YZn3 on top of Ge(110)
functional: ML-r2SCAN with HSE06 band edges
remark: this method failed a lab check
electron barrier: 0.4 eV